Formula  Space group  Theory  Product of resistivity and mean free path [×10⁻¹⁶ Ω m²]
CuRh$_{5}$Ga$_{6}$  Immm, #71  ML-r2SCAN meta-GGA  15.9
Ca$_{4}$GaGe$_{7}$Ir$_{4}$Ru$_{4}$  I$\bar{4}$m2, #119  ML-r2SCAN meta-GGA  21.1
Y$_{4}$Rh$_{2}$Ag  R$\bar{3}$m, #166  ML-r2SCAN meta-GGA  15.1
Cu$_{35}$Mo$_{8}$Pb$_{5}$Br$_{16}$  P$\bar{1}$, #2  ML-r2SCAN meta-GGA  68